According to ML-r²SCAN, Ir2 Sr2 Y1 in P4/mbm, no. 127 has an E_form of -0.29 eV atom⁻¹. At the ML-r2SCAN with HSE06 band edges level, Cr on Ga's site in GaAl3N4 in Cm (in the growth that favours it most) (remark: further charges may be stable) shows a defect formation enthalpy with the Fermi energy at midgap of 1.35 eV. According to ML-HSE, Ge1 Na2 S3 in P2_1/c, no. 14 (remark: without LO-TO splitting) has a maximum zone-center phonon frequency (no LO-TO splitting) of 439 cm^-1. According to ML-r2SCAN+rVV10, a-IGZO (In:Ga:Zn = 72:15:13) (remark: a learned potential made the glass) has a density of 6.55 g/cm3.